Estimates for ideal, clean interfaces

compound	functional	remark	ideal work of separation [J m-2]
MoSi2(101)/Li3Sb(100)	surrogate r²SCAN+rVV10	this method failed a lab check: work of separation	1.5
Fe3Si(110)/CaH2(011)	surrogate r²SCAN+rVV10	this method failed a lab check: work of separation	1.9
Pb(111) deposited on VB(111)	surrogate r²SCAN+rVV10	this method has passed no lab check, and failed one on pairs that react	1.7
Ce(111) deposited on ε-TaN-type TaN(10−11)	surrogate r²SCAN+rVV10	this method has passed no lab check, and failed one on pairs that react	3.5
Ti2N(110)/K(110)	surrogate r²SCAN+rVV10	-	0.8
P63/mmc Sr(10-10) on Fm-3m Pb(100)	surrogate r²SCAN+rVV10	-	1.2
Rh2S3(001)/ZnGa2O4(110)	surrogate r²SCAN+rVV10	-	1.3
B13C2(0001)/PrHg(111)	surrogate r²SCAN+rVV10	-	3.8
ZrGe(010)/Mg3Sb2(10-11)	surrogate r²SCAN+rVV10	this method failed a lab check: work of separation	1.5
PdAs2(110)/TiNiSn(100)	surrogate r²SCAN+rVV10	this method failed a lab check: work of separation	2.2
R32 Ni3Se2(10-11) on I4/mmm SrGa4(112)	surrogate r²SCAN+rVV10	-	1.3
Ni(001) deposited on YAlO3(100)	surrogate r²SCAN+rVV10	this method failed a lab check: a work of adhesion's change between two substrates	1.8